LaTa3O9 (C2/m), Mo on Ta's site
functional: ML-r2SCAN with HSE06 band edges
remark: further charges may be stable
E(1+/0) - E_VBM: 2.78 eV

Cmcm NbB(001) deposited on P6_3/mmc Ru(0001), coincidence cell 2
functional: ML-r2SCAN+rVV10
remark: this method failed a lab check
work of separation: 4.78 J/m^2

I-42d CdGeAs2(100) on Fd-3m Si(100)
functional: ML-r2SCAN+rVV10 with HSE06 band edges
VBO (film relative to the substrate): 0.23 eV

orthorhombic RbSr4Ac3O9 (Ama2)
functional: ML-r²SCAN
effective mass of electrons: 0.55 mₑ

largely disordered TaRe/amorphous Al2O3 stack, with 7 interfacial O atoms per nm²
functional: ML-r²SCAN
remark: a learned potential made the glass; this method failed a lab check
effective workfunction Φ_eff: 4.58 eV

P21/m TiS3(001) on F-43m GaAs(100), fit 2
functional: ML-r2SCAN+rVV10
remark: this method failed a lab check
work of separation: 0.38 J/m^2

cubic AlTa6Sb(2 2 1) (Pm-3)
functional: ML-GGA-PBEsol
electron work function: 4.00 eV

Si0.9375Ge0.0625/AlAs heterojunction grown on Si0.75Ge0.25(001)
functional: ML-HSE06 + SOC
remark: this method failed a lab check
VBO (first layer relative to the second layer): 0.20 eV